Estimates, from a fitted model

For each compound: ML-estimated fundamental band gap [electronvolts]; ML-estimated θ_D [kelvin]; ML-estimated polycrystalline shear modulus [GPa]; ML-estimated enthalpy of formation [eV/atom]; ML-estimated thermal conductivity [W/(m K)]
Cs₂SBr₄I₂ = 1.92 113 6.3 -0.93 0.456
Ag₂Ce₀.₇₅Zr₀.₂₅N₂ = 1.23 280 44 -0.51 2.01
RbSnAs₀.₉₅In₀.₀₅S₅ = 2.20 201 11 -0.61 0.84
CuCl0.02Br1.98 = 1.56 140 7.4 -0.48 1.96
Ag₅SbSe₄ = 0.97 147 12 -0.17 0.232
Mn₀.₉Zn₀.₁Ga₂Se₄ = 2.53 238 21 -0.79 2.69
Li0.24Zn0.76Ge1.5Ga0.5N3 (Cmc21) = 3.22 594 100 -0.46 13.0
Pt₀.₉₂Ge₀.₀₈F₄ = 2.36 220 16 -1.48 2.49